Learned estimates of DFT results for known or invented materials:

## AgRh4Ni in P4/mmm, no. 123
ML-r2SCAN meta-GGA results
remark: probably metallic, and in good metals electrons carry most of the heat
minimum lattice thermal conductivity: 1.10 W/(m K)